ML estimates for possibly hypothetical materials (not simulated directly)

ML-r2SCAN run on VBrO5 (space group C2/c) finished: bulk over shear modulus = 1.5